Learned estimates of DFT results for known or invented materials:

crystal; symmetry; theory; shear modulus [GPa]
Ta5Ba; Cmmm; ML-r2SCAN; 33.3
Ca4IrZn; F-43m; ML-r2SCAN; 15.7
K7CdGe7P9; R3m; ML-r2SCAN+rVV10; 23.7
Pt5Cu6; P1; ML-r2SCAN; 62
Cd2InGa2Pd3; Fmmm; ML-r2SCAN; 28.0
Ag2CdGeTeS3; Cm; ML-r2SCAN; 15.1
Li3OI; Pm-3m; ML-r2SCAN; 36.1
Sc4Hf2Si6O19N2; C2/m; ML-r2SCAN; 84
Pd4Ni2Au3Bi; Imm2; ML-r2SCAN+rVV10; 35.6
Pd13Te2; C2/m; ML-r2SCAN; 30.4
Cu5O2(TaO4)2; P-1; ML-r2SCAN; 42.2
Mg15InSiTe6P7; C2; ML-r2SCAN+rVV10; 21.4
Cr3Sn3Au3S10; R3; ML-r2SCAN; 25.9
Na26ScV7O32; P1; ML-r2SCAN; 24.5
LiYNb9Ge4; P-62m; ML-r2SCAN; 63
CaRhAuIn2; P4/nmm; ML-r2SCAN; 17.4
TiFe2Mg; P4/mmm; ML-r2SCAN; 46.2
Th6Si8Ag3Au; C2/m; ML-r2SCAN; 58
Fe5Cu18Ni3Sn7; P3m1; ML-r2SCAN; 41.6
CaZnMgF6; P42nm; ML-r2SCAN+U; 34.6
TaNb2; Cmmm; ML-r2SCAN; 38.8
Sr4Gd6Ge3PbO20; Cmc21; ML-r2SCAN+U; 55
CaAu10Al2; Fmmm; ML-r2SCAN; 21.0
ZrRuZn2; Pmmn; ML-r2SCAN; 50